Within ML-r²SCAN, Sc2PtP in Amm2 is found to have an ε′(633 nm) of 11.4.
NaMn$_{2}$AsO$_{6}$ in R3, no. 146 was studied in ML-r2SCAN+U, where its ΔE to next CB (same spin) equals 0.24 eV.
Within ML-r²SCAN, Ca$_{16}$CrSi$_{7}$O$_{32}$ in R3m, no. 160 is found to have a vib. free energy (200 K) of 64.3 meV/atom.
PbPtO3 in R-3 was studied in ML-HSE06+D3, where its predicted E$_{g}$^dir equals 2.85 eV.
Within ML-r²SCAN, SrNiGa$_{2}$Ge in I$\bar{4}$, no. 82 is found to have a worst-axis ρ$_{0λ}$ of 19.6 ×10⁻¹⁶ Ω m².
Within ML-r2SCAN+rVV10, Rb$_{2}$AgTaTe$_{4}$ in Fddd, no. 70 is found to have a SOC-corrected cohesive energy of 3.47 eV per atom.
Within ML-r²SCAN, BaSrPd2 in Pmc21 is found to have a luminous transmittance of a 10 nm thick film of 39.7 %.
CrMoPO$_{5}$F$_{2}$ in C2/c, no. 15 was studied in ML-r2SCAN+U, where its ΔE to next CB (same spin) equals 0.06 eV.
Within ML-r2SCAN+rVV10, Ni$_{3}$Te$_{4}$ in P2/m, no. 10 is found to have a Q$_{LSP}$ (−ε′/ε″) at 633 nm of 0.77.
C$_{18}$H$_{18}$CuN$_{8}$O$_{16}$ in P$\bar{1}$, no. 2 was studied in ML-r2SCAN+rVV10, where its hole DOS effective mass equals 10.7 mₑ.
Within ML-r²SCAN, Mg$_{3}$Ni$_{6}$Ga$_{2}$ in Im$\bar{3}$m, no. 229 is found to have an absorptive part ε$_{2}$ of the complex permittivity for 633 nm light of 17.5.
Within ML-r2SCAN shifted to the HSE06 gap, Sr2CaP2 in Ibam is found to have a n at 589 nm of 3.05.
Within ML-r²SCAN, TiBRhPbO$_{2}$ in P$\bar{4}$m2, no. 115 is found to have an ε′(633 nm) of 7.6.
CrPd2Pt9 in P4/mmm was studied in ML-r²SCAN, where its T$_{Debye}$ equals 263 K.
BaNiCuZn in R3m, no. 160 was studied in ML-r²SCAN, where its elastic tensor component C$_{12}$ equals 50 GPa.
Within ML-r²SCAN, Ti4CuGa in I-42m is found to have a reflectance R(λ$_{dip}$) of 50.1 %.
Within ML-r²SCAN, SrTaNbIr$_{2}$ in I$\bar{4}$m2, no. 119 is found to have a maximum on-site magnetic moment of 0.117 Bohr magnetons.
Within ML-r2SCAN+rVV10 and r2SCAN, SrLa$_{2}$Te$_{4}$ in Pnma, no. 62 is found to have a m* (hole polaron) of 1.00 mₑ.
Within ML-r²SCAN, Zn5RhBi in P4/mmm is found to have an absorption cross section per unit volume of a small sphere in water from 400 to 700 nm of 15.0 μm²/μm³.
Mn$_{2}$Rh$_{3}$Sb in P$\bar{3}$m1, no. 164 was studied in ML-r²SCAN, where its imaginary part of the interband dielectric function at 1.25 eV equals 22.6.
Within ML-r2SCAN shifted to the HSE06 gap, Sr$_{2}$P$_{6}$O$_{17}$ in P2$_{1}$, no. 4 is found to have an ideal PCE at 0.5 μm absorber thickness (direct transitions only) of 0.0 %.
Within ML-r²SCAN, Ba$_{9}$Sr$_{3}$Ti$_{4}$Rh$_{4}$O$_{28}$ in P$\bar{6}$m2, no. 187 is found to have a vibrational zero-point energy of 55.0 meV/atom.
Within ML-r²SCAN, CaMn$_{4}$Ge in Cmmm, no. 65 is found to have an optical reflectivity R at 550 nm of 49.0 %.
Within ML-r2SCAN+rVV10, CsFrPtSe$_{2}$ in Imm2, no. 44 is found to have a ΔE to next CB of 1.66 eV.
Within ML-r2SCAN and HSE06, Po$_{3}$V$_{2}$O$_{8}$ in P$\bar{1}$, no. 2 is found to have a reflectance in the transparent region below the gap of 0.176.
Within ML-HSE06, LuVNi$_{2}$SnIr in P$\bar{4}$m2, no. 115 is found to have a magnetization M of 0.001 μ_B/atom.
Within ML-r²SCAN, ZrB in Cmcm, no. 63 is found to have an imaginary part of the interband dielectric function at 0.5 eV of 15.4.
Sr$_{3}$In$_{2}$Ge$_{3}$O$_{12}$ in Ia$\bar{3}$d, no. 230 was studied in ML-r²SCAN, where its electron effective mass m$_{n}$* (density of states) equals 0.33 mₑ.
Within ML-r²SCAN, Zr2W3Re in R-3m is found to have an electronic density of states at the Fermi level N(E$_{F}$) of 0.483 per eV per atom.
NiBi$_{2}$O$_{4}$ in P4$_{1}$22, no. 91 was studied in ML-r2SCAN+U, where its predicted hydrostatic deformation potential of the lowest direct gap (dE/d ln V) equals 2.07 eV.
GeSSe in I2$_{1}$2$_{1}$2$_{1}$, no. 24 was studied in ML-r2SCAN with spin–orbit coupling, where its linear spin-splitting coefficient of the conduction band equals 0.0799 eV Å.
Within ML-r2SCAN shifted to the HSE06 gap, GaNiF5 in C2/c is found to have a lowest photon energy with direct absorption coefficient α$_{dir}$ ≥ 10 μm⁻¹ of 7.49 eV.